Estimated by a model fitted to DFT

When interstitial H paired with a Na interstitial in Si-I is calculated with ML-estimated HSE06, the binding energy for E_F pinned at the valence band's top is -0.32 eV.
When Sb replacing a Si atom next to a Hf vacancy in hafnon, HfSiO4 is calculated with ML-predicted HSE06, the binding energy for Sb_Si(+1) + v_Hf(+1) → Sb_Si–v_Hf(+2) is 0.8 eV.
When the nearest-neighbour configuration of the I_O substitutional defect and the Na_i defect in monoclinic HfO2 is calculated with estimated HSE06, the neutral binding energy is 1.12 eV.
We ran estimated HSE06 on the La_Zr-Nb_Si pair in zircon, ZrSiO4 and found that its binding energy at E_F = the valence band's top is -0.01 eV.
We ran ML-HSE06 on a nearest-neighbor pair of a F_i interstitial and a chlorine atom at an interstitial site in 4H-SiC and found that its binding energy when E_F lies at the conduction band's bottom is 0.27 eV.
When Sc on Ga's site next to Ta on Ga's site in β-Ga2O3 is calculated with ML-predicted HSE06, the complex binding energy with E_F at the host's own trapped hole's level is 0.12 eV.
When the 1NN complex of Sb occupying one Sn site with C substituting for O in rutile SnO2 (P42/mnm) is calculated with ML-estimated HSE06, the complex binding energy, C_O(-1) + Sb_Sn(+1) → C_O–Sb_Sn(0) is 0.91 eV.
We ran ML-predicted HSE06 on C on Zn's site next to Cl on O's site in wurtzite ZnO and found that its energy gain upon C_Zn(+2) + Cl_O(+1) → C_Zn–Cl_O(+3) is -0.59 eV.
When Sr at a site normally held by B next to Mg on the B sublattice in h-BN is calculated with ML-predicted HSE06, the Fermi-level-dependent binding energy at the valence band's top is 1.87 eV.
When a single P atom replacing Si next to Zr on the Ge sublattice in SiGe, ordered as zinc blende (the real alloy is random) is calculated with surrogate HSE06, the binding energy (positive if they attract) (P_Si(+1) + Zr_Ge(0) → P_Si–Zr_Ge(+1)) is 0.39 eV.
When Te on Cd's site next to a vacancy of Cd in zinc-blende CdTe (F-43m) is calculated with surrogate HSE06, the binding energy in the neutral charge state is 0.22 eV.
We ran ML-HSE06 on the Fe_Ga substitutional defect in the first coordination shell of substitutional Ca on the Ga site in zinc-blende GaAs and found that its binding energy when E_F lies at the valence band's top is 0.25 eV.
When a nearest-neighbor pair of a Re_Mo substitution and F substituting for S in 2H-MoS2 (P63/mmc) is calculated with estimated HSE06, the binding energy associated with F_S(0) + Re_Mo(0) → F_S–Re_Mo(0) is 0.39 eV.
When As on W's site next to Y on W's site in 2H-WS2 (P63/mmc) is calculated with ML-predicted HSE06, the binding energy associated with As_W(-1) + Y_W(-1) → As_W–Y_W(-2) is -0.07 eV.
When an O_i interstitial beside substitutional Re on the In sublattice in InGaZnO4 (P2/m) (an ordered alloy) is calculated with surrogate HSE06, the binding energy of the pair in charge state +3 is 0.57 eV.
We ran estimated HSE06 on the C_i-O_i complex in alpha-quartz SiO2 (P3221) and found that its binding energy when E_F lies at mid-gap is 4.18 eV.
When Pt on the C sublattice in the first coordination shell of Na occupying one C site in C (Fd-3m) is calculated with surrogate HSE06, the binding energy for E_F pinned at mid-gap is 6.56 eV.
When a nearest-neighbor pair of iron at an aluminum site and arsenic on the aluminum site in wurtzite AlN (P63mc) is calculated with estimated HSE06, the complex binding energy, As_Al(0) + Fe_Al(-1) → As_Al–Fe_Al(-1) is 0.42 eV.
When the Sc_Zr-N_i pair in monoclinic ZrO2 (P21/c) is calculated with ML-estimated HSE06, the binding energy associated with Sc_Zr(-1) + N_i(-1) → Sc_Zr–N_i(-2) is -0.05 eV.
When S on Se's site next to interstitial H in zinc-blende ZnSe (F-43m) is calculated with ML-HSE06, the binding energy (positive if they attract) (between neutral defects) is 0.23 eV.
When manganese replacing an yttrium atom beside indium substituting for yttrium in cubic Y2O3 is calculated with ML-predicted HSE06, the complex binding energy for total charge -3 is -0.09 eV.
When interstitial As next to interstitial Co in In0.5Ga0.5As, with In and Ga in alternate (001) planes (the real alloy is mostly random) is calculated with ML-predicted HSE06, the association energy for As_i(+1) + Co_i(+1) → As_i–Co_i(+2) is 0.06 eV.
We ran surrogate HSE06 on a complex of Si on the Ga site and W in place of one Ga atom in wurtzite GaN and found that its binding energy (positive if they attract) (Fermi level at the valence band's top) is -1.43 eV.
We ran estimated HSE06 on the Cd-on-Al substitution and a vacancy left by a missing Al atom side by side in theta-Al2O3 and found that its binding energy for Cd_Al(-1) + v_Al(-3) → Cd_Al–v_Al(-4) is -1.18 eV.
We ran estimated HSE06 on the C_Ge substitutional defect next to the Cl interstitial in germanium and found that its binding energy (positive if they attract) (Fermi level at mid-gap) is 0.5 eV.
When the Ga-on-Zr substitution with substitutional La on the Zr site as its nearest neighbour in HfZrO4 (Pc) (an ordered alloy) is calculated with surrogate HSE06, the energy gain upon Ga_Zr(+1) + La_Zr(+1) → Ga_Zr–La_Zr(+2) is 1.1 eV.
When Ag on the Zn sublattice and an extra N atom between lattice sites on neighbouring sites in zinc-blende ZnTe is calculated with ML-estimated HSE06, the reaction energy gain for Ag_Zn(-1) + N_i(-1) → Ag_Zn–N_i(-2) is -0.32 eV.
We ran ML-HSE06 on a nearest-neighbor pair of a carbon interstitial and a silver atom occupying a tin site in litharge-type SnO and found that its binding energy in the neutral charge state is 1.31 eV.
We ran estimated HSE06 on F on O's site next to interstitial Co in bixbyite In2O3 and found that its binding energy (positive if they attract) (F_O(+1) + Co_i(+1) → F_O–Co_i(+2)) is -0.33 eV.
When S on O's site next to Ta on La's site in hexagonal La2O3 is calculated with ML-predicted HSE06, the binding energy of the neutral pair is 0.93 eV.
When a complex of substitutional As on the Zn sublattice and substitutional Lu on the Zn sublattice in zinc-blende ZnS (F-43m) is calculated with estimated HSE06, the binding energy (attraction positive) for As_Zn(+1) + Lu_Zn(+1) → As_Zn–Lu_Zn(+2) is -0.16 eV.